compound & symmetry & theory & remark & result \\
\hline
ReSi on amorphous ZrO2 with 2 O/nm² between them & - & ML-r²SCAN & a learned potential made the glass; this method failed a lab check & metal gate effective work function 4.19 eV \\
a-Sb$_{39}$Sn$_{15}$Si$_6$Se$_{40}$ & - & ML-r²SCAN & a learned potential made the glass & static relative permittivity 33.5 \\
Mg$_{13}$Se$_7$S$_6$ & R$\bar{3}$ & ML-HSE06+D3 & without LO-TO splitting & top zone-centre optical mode 372 1/cm \\
Mo with N in solid solution (550 K) & - & ML-r²SCAN & - & free energy of solute segregation to grain boundaries -2.17 eV \\